Surrogate-model predictions

compound  method  interfacial work of separation [J/m2]
F-43m AlSb(110) on Fm-3m CaF2(110)  ML-r2SCAN+rVV10  0.5